Every entry in this file is a machine-learned estimate of what the listed functional would return, not a calculated or measured result. Some random noise has been added.

The ML-predicted r2SCAN result for the energy of segregation (dopant at the optimal interface site minus dopant in the semiconductor) of an interstitial Au atom where ScGe meets Si(100) (remark: an idealized interface) is -2.4 eV.
In the case of interstitial vanadium at the plane of contact between Os and Ge(110) (remark: an idealized interface), the dopant segregation energy (positive if the dopant prefers the semiconductor interior to every interface site) from ML-predicted r2SCAN is about -3.14 eV.
For a system consisting of a single Sb atom replacing Si at the V/SiGe(100) interface (remark: an idealized interface), the ML-predicted r2SCAN dopant segregation energy (positive if the dopant prefers the semiconductor interior to every interface site) is about -1.3 eV.
The dopant segregation energy (positive if the dopant prefers the semiconductor interior to every interface site) that ML-predicted r2SCAN assigns to Te at a site normally held by Si at the junction of Hf₄CuSi₄ (relaxed from COD 7213544) and Si(100) (remark: an idealized interface) is -2.06 eV.
The ML-predicted r2SCAN result for the segregation energy (minimum dopant energy over interface sites minus its energy within the semiconductor) of an interstitial Cr atom at the interface between La and Ge(100) (remark: an idealized interface) is -2.2 eV.
The ML-predicted r2SCAN data give the segregation energy (energy change on moving the dopant from inside the semiconductor to its most stable interface site) for a single Na interstitial at the interface that Si(100) forms with Cu₃Se₂ (remark: an idealized interface) as about -2.50 eV.
Going by ML-predicted r2SCAN, the segregation energy per dopant atom for an extra Ni atom between lattice sites sitting between the Sc₀.₉Al₀.₁O₁.₅ film and the Si(100) surface (remark: an idealized interface; a learned potential made the glass) should be about 0.02 eV.
The short answer is that the ML-predicted r2SCAN segregation energy (best interface site versus semiconductor bulk, negative values favour pile-up) for F at an interstitial site at the plane of contact between Mo₃Ge and Si(111) (remark: an idealized interface) is about -1.3 eV.
